Output of a DFT surrogate for materials that may not exist (not calculations):

[ML-r2SCAN+rVV10] RbN3 (112)/ZrO2 (100) (P4_2/mnm) stack (remark: this method failed a lab check): work of separation per unit area = 0.76 J/m²
[ML-r2SCAN+rVV10] KZnF3 (110)/TiO2 (100) (P4_2/mnm) stack (remark: this method failed a lab check): work of separation per unit area = 1.33 J/m²
[ML-r2SCAN+rVV10] Pnma SrZrO3(010) on R-3m MgAl2Se4(0001), fit 2 (remark: this method failed a lab check): work of separation per unit area = 0.39 J/m²
[ML-r2SCAN+rVV10] LaPt2 (111)/V3S (101) stack (remark: this method failed a lab check): work of separation per unit area = 2.99 J/m²